Task: estimate the ML-r²SCAN+rVV10 with HSE06 band edges result for Sn vacancy in MgSnP2 (I-42d) (remark: further charges may be stable).
Answer: (0/1+) defect level above the top of the valence band 0.5 eV